## C$_{10}$H$_{20}$Br$_2$GeS$_4$ (P2/c, #13)
ML-HSE06 results
predicted band gap: 3.7 eV

## Ca-Zn-Sn-Pt compound CaZn$_2$Sn$_6$Pt$_9$ (P6/mmm, #191)
ML-HSE06 results
predicted band gap: 0.0 eV

## Cu$_6$MgOF$_{11}$ (P1, #1)
ML-HSE06 results
predicted band gap: 1.6 eV

## CsP2S6SeY (C2)
ML-HSE06 results
predicted band gap: 3.1 eV

## AgPS$_2$ (P3$_1$21, #152)
ML-HSE06 results
predicted band gap: 2.2 eV

## Ba$_2$Au(WO$_4$)$_2$ (P-1, #2)
ML-HSE06 results
predicted band gap: 1.9 eV

## K3Ce3HfS8 (Cm)
ML-HSE06 results
predicted band gap: 2.5 eV

## Ca-Al-Zn-Au compound Ca$_{10}$Al$_{15}$Zn$_8$Au$_{12}$ (Cmce, #64)
ML-HSE06 results
predicted band gap: 0.0 eV

## Ba3Er2O5I2 (I4/mmm)
ML-HSE06 results
remark: 4f levels left out
predicted band gap: 4.8 eV

## lead praseodymium gallium oxide Pb$_4$Pr$_3$GaO$_{14}$ (I4, #79)
ML-HSE06 results
remark: 4f levels left out
predicted band gap: 1.9 eV

## calcium ruthenium oxide Ca$_3$Ru$_4$O$_{16}$ (P-4, #81)
ML-HSE06 results
predicted band gap: 1.2 eV

## Mg$_3$MnCr$_8$CoF$_{51}$ (P-1, #2)
ML-HSE06 results
predicted band gap: 2.1 eV

## rubidium vanadium oxide Rb$_3$V$_5$O$_{14}$ (P31m, #157)
ML-G0W0 with spin-orbit coupling results
predicted band gap: 3.9 eV

## ScGaS3 (Cmc21)
ML-GW (G0W0 from r²SCAN) results
predicted band gap: 3.3 eV

## Lu$_7$FeP$_3$Se$_8$ (P-1, #2)
ML-HSE06 results
predicted band gap: 0.8 eV

## Te$_7$AsP$_8$Se$_{14}$S$_2$ (C2/c, #15)
ML-HSE06 results
predicted band gap: 1.0 eV